| formula | space group | functional | adsorption energy of CO by RPBE [eV] |
|---|---|---|---|
| tetragonal Rh₂Mg₃(110) | No. 139 | ML-RPBE | -1.93 |